# Values estimated by a neural network for known or invented materials

When a-Si–Sr–La–O–N (30.4 at.% Si, 4.6 at.% Sr, 3 at.% La, 45.8 at.% O and 16.1 at.% N) is calculated with an ML model of a learned potential, the mass density (ρ) is 3.1 g cm⁻³.
We ran an ML model of a learned potential on a-Si–Al–Ti–O–N (22.5 at.% Si, 8.8 at.% Al, 6.9 at.% Ti, 41.4 at.% O and 20.4 at.% N) and found that its mass density (ρ) is 2.9 g cm⁻³.
We ran an ML model of a learned potential on a-Si–Sc–O–N (24.9 at.% Si, 11.2 at.% Sc, 58.1 at.% O and 5.7 at.% N) and found that its mass density (ρ) is 2.7 g cm⁻³.
We ran an ML model of a learned potential on a-GaGeSiSe (atomic ratio Ga:Ge:Si:Se = 9:36:17:38) and found that its mass density (ρ) is 4.3 g cm⁻³.
When a-Si–Sr–O (25.7 at.% Si, 11.5 at.% Sr and 62.8 at.% O) is calculated with an ML model of a learned potential, the mass density (ρ) is 3.0 g cm⁻³.
We ran an ML model of a learned potential on a-Mg–Ta–Si–Sr–O (13.6 at.% Mg, 12.5 at.% Ta, 7.7 at.% Si, 2.9 at.% Sr and 63.2 at.% O) and found that its mass density (ρ) is 5.1 g cm⁻³.
When a-SiAsTe (atomic ratio Si:As:Te = 20:47:33) is calculated with an ML model of a learned potential, the mass density (ρ) is 4.5 g cm⁻³.
When a-Si–Y–O (27.3 at.% Si, 7.3 at.% Y and 65.5 at.% O) is calculated with an ML model of a learned potential, the mass density (ρ) is 2.8 g cm⁻³.
When a-Si–Ta–Y–O (13.2 at.% Si, 13.2 at.% Ta, 5.8 at.% Y and 67.9 at.% O) is calculated with an ML model of a learned potential, the mass density (ρ) is 4.9 g cm⁻³.
We ran an ML model of a learned potential on a-GeSiSe (atomic ratio Ge:Si:Se = 8:12:80) and found that its mass density (ρ) is 3.7 g cm⁻³.
We ran an ML model of a learned potential on amorphous Sb26Si13Te38Se23 and found that its mass density (ρ) is 4.9 g cm⁻³.
When a-GaGeSi (atomic ratio Ga:Ge:Si = 35:6:59) is calculated with an ML model of a learned potential, the mass density (ρ) is 4.1 g cm⁻³.
We ran an ML model of a learned potential on a-Si–Sc–La–O (23 at.% Si, 6.7 at.% Sc, 5.7 at.% La and 64.6 at.% O) and found that its mass density (ρ) is 3.2 g cm⁻³.
When amorphous Si48Mg29Sc23 oxide is calculated with an ML model of a learned potential, the mass density (ρ) is 2.8 g cm⁻³.
We ran an ML model of a learned potential on a-AsSbS (atomic ratio As:Sb:S = 7:15:78) and found that its mass density (ρ) is 3.0 g cm⁻³.
When a-GaSbS (atomic ratio Ga:Sb:S = 9:10:81) is calculated with an ML model of a learned potential, the mass density (ρ) is 2.8 g cm⁻³.
When a-Si–Al–Sc–O–N (17.9 at.% Si, 14.3 at.% Al, 7.6 at.% Sc, 43.4 at.% O and 16.9 at.% N) is calculated with an ML model of a learned potential, the mass density (ρ) is 2.9 g cm⁻³.
We ran an ML model of a learned potential on amorphous Si8Sb8Te72Se12 and found that its mass density (ρ) is 5.3 g cm⁻³.
We ran an ML model of a learned potential on amorphous As23Ga16S61 and found that its mass density (ρ) is 3.1 g cm⁻³.
We ran an ML model of a learned potential on a-Si–Al–O–N (32.7 at.% Si, 3.2 at.% Al, 51.9 at.% O and 12.2 at.% N) and found that its mass density (ρ) is 2.4 g cm⁻³.
When a-SiSe (atomic ratio Si:Se = 23:77) is calculated with an ML model of a learned potential, the mass density (ρ) is 3.4 g cm⁻³.
When amorphous Si59Sr21Sc20 oxide is calculated with an ML model of a learned potential, the mass density (ρ) is 3.1 g cm⁻³.
We ran an ML model of a learned potential on amorphous Si67Sc33 oxynitride with 30% N and found that its mass density (ρ) is 3.0 g cm⁻³.
We ran an ML model of a learned potential on a-GeAsS (atomic ratio Ge:As:S = 14:11:75) and found that its mass density (ρ) is 2.4 g cm⁻³.